Machine-learning estimates, not calculations

NbSi2(0001) deposited on PbSe(111) by ML-r²SCAN+rVV10 (remark: this method failed a lab check: work of separation) -> work per unit area to separate the interface into two free surfaces 0.94 J/m2